Estimates, from a fitted model

Cs2CaAs2O7 shows an ML-estimated volume per atom V₀ of around 18.01 Å³.
KLa(TeO4)2 sample notes — ML-estimated volume per atom should be 13.87 Å³.
Product: Ce3LuSn6Ir6Au2
ML-estimated average atomic volume: 21 Å³
CsCu2Nb3O10: ML-estimated atomic volume = 14.50 Å³
TaAlGe has an ML-estimated volume per atom that is 14.75 Å³ per atom.
Typical ML-estimated volume per atom of KSb2Tb: 32 Å³
Update: ZrPd2 ML-estimated atomic volume is 16.55 Å³.
La3Co2H8C6BrS6 datasheet
ML-estimated volume per atom (typ.): 15.59 Å³